C17H13FO3 (#2) was studied in ML-r2SCAN + SOC, where its magnitude of the valence-band spin splitting equals 0.0 meV.
K2Rb3Sc5Be10F40 (#11) was studied in ML-r2SCAN + SOC, where its magnitude of the valence-band spin splitting equals 0.0 meV.
C15H18N2O (#1) was studied in ML-r2SCAN + SOC, where its magnitude of the valence-band spin splitting equals 0.0 meV.
Within ML-r2SCAN + SOC, the cesium mercury chloride CsHgCl3 (#194) is found to have a magnitude of the valence-band spin splitting of 0.0 meV.
Within ML-r2SCAN + SOC, the cesium bismuth barium bromide CsBiBaBr6 (#147) is found to have a magnitude of the valence-band spin splitting of 0.0 meV.
Within ML-r2SCAN + SOC, N21H18O7 (P1) is found to have a magnitude of the valence-band spin splitting of 0.0 meV.
Nb2AsS10 (P21212) was studied in ML-r2SCAN + SOC, where its magnitude of the valence-band spin splitting equals 0.1 meV.
Ba2Nb6O15(SeO3)2 (#12) was studied in ML-r2SCAN + SOC, where its magnitude of the valence-band spin splitting equals 0.0 meV.
Within ML-r2SCAN + SOC, MgBrCl (#4) is found to have a magnitude of the valence-band spin splitting of 3.2 meV.
Within ML-r2SCAN + SOC, (H3O)PF6 (#2) is found to have a magnitude of the valence-band spin splitting of 0.0 meV.
the potassium sodium protactinium selenide K2NaPaSe4 (#10) was studied in ML-r2SCAN + SOC, where its magnitude of the valence-band spin splitting equals 0.0 meV.
Within ML-r2SCAN + SOC, LiLaYTiO5Cl (#1) is found to have a magnitude of the valence-band spin splitting of 0.4 meV.
Within ML-r2SCAN + SOC, K5Ge2Se5 (P-1) is found to have a magnitude of the valence-band spin splitting of 0.0 meV.
Within ML-r2SCAN + SOC, the strontium calcium fluoride Sr2CaF6 (#139) is found to have a magnitude of the valence-band spin splitting of 0.0 meV.
the potassium silver zinc iodide KAgZnI4 (#74) was studied in ML-r2SCAN + SOC, where its magnitude of the valence-band spin splitting equals 0.0 meV.
Within ML-r2SCAN + SOC, Cs5SbS4I2 (#38) is found to have a magnitude of the valence-band spin splitting of 0.3 meV.
C7H16N2O4 (#4) was studied in ML-r2SCAN + SOC, where its magnitude of the valence-band spin splitting equals 0.0 meV.
the silver tantalum telluride Ag3TaTe4 (#215) was studied in ML-r2SCAN + SOC, where its magnitude of the valence-band spin splitting equals 0.9 meV.
Within ML-r2SCAN + SOC, CaSrSi4O4N4 (#1) is found to have a magnitude of the valence-band spin splitting of 0.0 meV.
Ba15Sr5Se4S16 (#14) was studied in ML-r2SCAN + SOC, where its magnitude of the valence-band spin splitting equals 0.0 meV.
Within ML-r2SCAN + SOC, Ag12Ir3Br14F7 (#12) is found to have a magnitude of the valence-band spin splitting of 0.0 meV.
Within ML-r2SCAN + SOC, In2PdH7 (C2/c) is found to have a magnitude of the valence-band spin splitting of 0.0 meV.
Within ML-r2SCAN + SOC, the francium niobium fluoride Fr3NbF8 (#121) is found to have a magnitude of the valence-band spin splitting of 0.1 meV.
LaHI2 (#194) was studied in ML-r2SCAN + SOC, where its magnitude of the valence-band spin splitting equals 0.0 meV.
Within ML-r2SCAN + SOC, K3Hf8SeN11 (#2) is found to have a magnitude of the valence-band spin splitting of 0.0 meV.
Within ML-r2SCAN + SOC, BaNa2Rh2PbF12 (P-31c) is found to have a magnitude of the valence-band spin splitting of 0.0 meV.
the lithium molybdenum nitride Li3MoN3 (#9) was studied in ML-r2SCAN + SOC, where its magnitude of the valence-band spin splitting equals 0.5 meV.
Within ML-r2SCAN + SOC, C5H7N3O4 (#2) is found to have a magnitude of the valence-band spin splitting of 0.0 meV.
Ra2ZnP2 (Ibam) was studied in ML-r2SCAN + SOC, where its magnitude of the valence-band spin splitting equals 0.0 meV.
Within ML-r2SCAN + SOC, TeHgO4 (#88) is found to have a magnitude of the valence-band spin splitting of 0.0 meV.
Within ML-r2SCAN + SOC, Rb3I2Br (#164) is found to have a magnitude of the valence-band spin splitting of 0.0 meV.
Within ML-r2SCAN + SOC, Sr3CaS4O12 (#62) is found to have a magnitude of the valence-band spin splitting of 0.0 meV.